compound, space group, functional, predicted bandgap [eV]
Cu8Zn2Sn, C2/m, ML-HSE, 0.00